Estimated by a model fitted to DFT

* B2 VTc(100)/tetragonal SrGa4(103): surrogate r2SCAN+rVV10 work of separation per unit area 3.5 J/m^2
* rutile CoF2(110)/trigonal BaMg2As2(0001): surrogate r2SCAN+rVV10 work of separation per unit area 1 J/m^2
* cubic ScPd3(110)/orthorhombic LaFeO3(100): surrogate r2SCAN+rVV10 (remark: this method failed a lab check: work of separation) work of separation per unit area 2.3 J/m^2
* tetragonal HfH2(112)/cubic SrMg(100): surrogate r2SCAN+rVV10 work of separation per unit area 1.9 J/m^2
* tetragonal CrO2(100)/monoclinic Co2Al9(001): surrogate r2SCAN+rVV10 work of separation per unit area 2.9 J/m^2
* tetragonal WSi2(101)/orthorhombic AgCuS(100): surrogate r2SCAN+rVV10 (remark: this method failed a lab check: work of separation) work of separation per unit area 1.8 J/m^2
* tetragonal NbAs(101)/tetragonal Nb3Si2(110): surrogate r2SCAN+rVV10 work of separation per unit area 3.6 J/m^2
* Pm-3m CsCl(100) on R-3m B6P(10-11): surrogate r2SCAN+rVV10 work of separation per unit area 1.1 J/m^2
* cubic MgTe2(100)/rhombohedral NaRhO2(10-14): surrogate r2SCAN+rVV10 work of separation per unit area 0.8 J/m^2
* P63/mmc Cr2AlC(0001) on Cmcm FeAl6(111): surrogate r2SCAN+rVV10 work of separation per unit area 4.3 J/m^2
* interface between Au(001) and BaO-ended cubic perovskite-structured BaTiO3(001): surrogate r2SCAN+rVV10 (remark: this method failed a lab check: a work of adhesion's change between two substrates) interface separation energy 0.8 J/m^2
* cubic TaC(100)/cubic FeNi3(100): surrogate r2SCAN+rVV10 work of separation per unit area 3.3 J/m^2
* I4/mmm La2BiO2(101) on I4/mcm Co2B(110): surrogate r2SCAN+rVV10 work of separation per unit area 2.6 J/m^2
* tetragonal CuAl2(110)/cubic YPt3(100): surrogate r2SCAN+rVV10 work of separation per unit area 5.2 J/m^2
* cubic GaAs(111)A/monoclinic LaNbO4(22-1): surrogate r2SCAN+rVV10 work of separation per unit area 0.8 J/m^2
* tetragonal Cr5B3(112)/orthorhombic BaZnOS(010): surrogate r2SCAN+rVV10 (remark: this method failed a lab check: work of separation) work of separation per unit area 1.8 J/m^2